Surrogate-model predictions

At the ML-predicted r2SCAN+rVV10 level, P4/nmm HfSiS(001) with a P4<sub>2</sub>/mnm RuO<sub>2</sub>(110) overlayer shows an interface separation energy of 0.86 J m-2.

According to ML-predicted r2SCAN+rVV10, C2/c Al<sub>2</sub>Ge<sub>2</sub>O<sub>7</sub>(11-1) with a P6<sub>3</sub>/mmc Ta<sub>2</sub>GaC(0001) overlayer (remark: this method failed a lab check: work of separation) has an interface separation energy of 1.88 J m-2.

According to ML-predicted r2SCAN+rVV10, Pm-3m CoAl(110) with a P6<sub>3</sub>/mcm Zr<sub>5</sub>Al<sub>3</sub>C(10-10) overlayer has an interface separation energy of 3.66 J m-2.

At the ML-predicted r2SCAN+rVV10 level, Pn-3m Cu<sub>2</sub>O(110) with a Pnma Sr<sub>3</sub>SiO(100) overlayer shows an interface separation energy of 2.22 J m-2.

According to ML-predicted r2SCAN+rVV10, Im-3m Li(100) with a Pnma NiSi(111) overlayer has an interface separation energy of 2.42 J m-2.

According to ML-predicted r2SCAN+rVV10, P6<sub>3</sub>/mmc C(0001) with a Pm-3n V<sub>3</sub>Si(100) overlayer has an interface separation energy of 0.99 J m-2.

At the ML-predicted r2SCAN+rVV10 level, Pm-3m Sc3InN(100) on I4/mmm Ba4As2O(001) (remark: this method failed a lab check: work of separation) shows an interface separation energy of 1.1 J m-2.

At the ML-predicted r2SCAN+rVV10 level, P6<sub>3</sub>/mmc Ru(0001) with a C2/m Nb<sub>6</sub>C<sub>5</sub>(021) overlayer shows an interface separation energy of 3.94 J m-2.

According to ML-predicted r2SCAN+rVV10, P-3m1 MgBr<sub>2</sub>(0001) with a Pm-3m CoAl(100) overlayer (remark: this method failed a lab check: work of separation) has an interface separation energy of 0.7 J m-2.

According to ML-predicted r2SCAN+rVV10, P6<sub>3</sub>mc KSnAs(10-10) with a Fm-3m Rh(100) overlayer (remark: this method failed a lab check: work of separation) has an interface separation energy of 2.25 J m-2.

According to ML-predicted r2SCAN+rVV10, Pnma IrGe(001) on I4/mcm Cr5B3(001) has an interface separation energy of 4.48 J m-2.

At the ML-predicted r2SCAN+rVV10 level, CoAl(110) on an YTaO<sub>4</sub>(−111) (M′-fergusonite structure) substrate (remark: this method failed a lab check: a work of adhesion's change between two substrates) shows a work of interfacial separation per unit area of 0.85 J m-2.

At the ML-predicted r2SCAN+rVV10 level, Pm-3m SrTl(111) on P3121 GaPO4(0001) (remark: this method failed a lab check: work of separation) shows an interface separation energy of 2.67 J m-2.

At the ML-predicted r2SCAN+rVV10 level, R-3m GeSb<sub>2</sub>Te<sub>4</sub>(0001) with a R3m MoS<sub>2</sub>(0001) overlayer shows an interface separation energy of 0.27 J m-2.

According to ML-predicted r2SCAN+rVV10, P6<sub>3</sub>/mmc MnBi(10-10) with a Fm-3m Co(111) overlayer has an interface separation energy of 2.4 J m-2.

At the ML-predicted r2SCAN+rVV10 level, La(111) on a BaO(110) (rock salt structure) substrate (remark: this method failed a lab check: a work of adhesion's change between two substrates) shows a work of interfacial separation per unit area of 1.51 J m-2.

At the ML-predicted r2SCAN+rVV10 level, I4/mcm Ta2Si(101) on Fm-3m BaO(100) (remark: this method failed a lab check: work of separation) shows an interface separation energy of 1.76 J m-2.

According to ML-predicted r2SCAN+rVV10, Fd-3m LaNi<sub>2</sub>(111) with a P6/mmm HfB<sub>2</sub>(10-11) overlayer has an interface separation energy of 3.03 J m-2.

According to ML-predicted r2SCAN+rVV10, P6<sub>3</sub>/mmc Ru(0001) with a Fm-3m DyH<sub>2</sub>(111) overlayer has an interface separation energy of 3.06 J m-2.

According to ML-predicted r2SCAN+rVV10, I4/mmm In(001) on I4/mmm TiAl3(101) has an interface separation energy of 2.22 J m-2.

At the ML-predicted r2SCAN+rVV10 level, I4/mcm Ni<sub>2</sub>B(101) with a P6<sub>3</sub>/mmc Be(0001) overlayer shows an interface separation energy of 4.34 J m-2.

At the ML-predicted r2SCAN+rVV10 level, Fm-3m PbS(110) on F-43m BeS(110) shows an interface separation energy of 0.37 J m-2.

According to ML-predicted r2SCAN+rVV10, Ti(0001) on a N-ended Ta<sub>2</sub>N(−12−11) (ε-Fe2N structure) substrate (remark: this method has passed no lab check, and failed one on pairs that react) has a work of interfacial separation per unit area of 4.72 J m-2.

At the ML-predicted r2SCAN+rVV10 level, R-3m KLuS<sub>2</sub>(0001) with a R-3m CuAlO<sub>2</sub>(01-12) overlayer shows an interface separation energy of 0.38 J m-2.

According to ML-predicted r2SCAN+rVV10, P63/mmc C(0001) on P3121 AlAsO4(0001) (remark: this method failed a lab check: work of separation) has an interface separation energy of 0.29 J m-2.

At the ML-predicted r2SCAN+rVV10 level, Pnma LaInO3(100) on Pna21 BiInO3(010) shows an interface separation energy of 2.25 J m-2.

At the ML-predicted r2SCAN+rVV10 level, P-3m1 TiSe<sub>2</sub>(0001) with a P6/mmm ThNi<sub>2</sub>(10-11) overlayer shows an interface separation energy of 1.65 J m-2.

At the ML-predicted r2SCAN+rVV10 level, P6<sub>3</sub>/mmc Re(10-10) with a Pnma Ni<sub>2</sub>Ge(100) overlayer shows an interface separation energy of 4 J m-2.

At the ML-predicted r2SCAN+rVV10 level, Pm-3m TiRu(110) with a P6/mmm TiB<sub>2</sub>(10-12) overlayer shows an interface separation energy of 4.48 J m-2.

According to ML-predicted r2SCAN+rVV10, I4/mmm KrF<sub>2</sub>(101) with a Pm-3m TiIr<sub>3</sub>(110) overlayer (remark: this method failed a lab check: work of separation) has an interface separation energy of 4.59 J m-2.

According to ML-predicted r2SCAN+rVV10, I4/mmm Dy<sub>2</sub>O<sub>2</sub>Te(103) with a Fm-3m Al(100) overlayer (remark: this method failed a lab check: work of separation) has an interface separation energy of 1.07 J m-2.

At the ML-predicted r2SCAN+rVV10 level, Pnma Pt2Ge3(201) on Pm-3m Ni3Si(100) shows an interface separation energy of 3.95 J m-2.